# Estimates from a network trained on simulations for materials that may not exist (not calculations)

ML-r2SCAN+U run on Sr4MoWO10 (Imm2) finished: electron effective mass = 4.1 m_e
ML-r2SCAN+rVV10 with HSE06 band edges run on Fe(110) on CeO2(111) (fluorite structure) finished: electron Schottky barrier = 0.72 eV
ML-r2SCAN+rVV10 with HSE06 band edges run on Ce(001) on SiO2(101) (α-cristobalite structure) finished: electron Schottky barrier = 2.36 eV
ML-r2SCAN run on Cu2Cr3HfS8 (Pmna), (001) surface finished: γ_surf = 0.72 J m-2